Estimated by a model fitted to DFT

Mg(10-11) on top of V6Si5(010)
functional: ML-predicted r2SCAN+rVV10
work of separation: 2.27 J/m²

ErNiSb(110) on top of MgH2(110)
functional: ML-predicted r2SCAN+rVV10
work of separation: 1.24 J/m²

TiAl(101) on top of BaAg5(10-10)
functional: ML-predicted r2SCAN+rVV10
work of separation: 2.1 J/m²

Cs2SnCl6(100) on top of Ca2Ta2O7(100)
functional: ML-predicted r2SCAN+rVV10
work of separation: 0.63 J/m²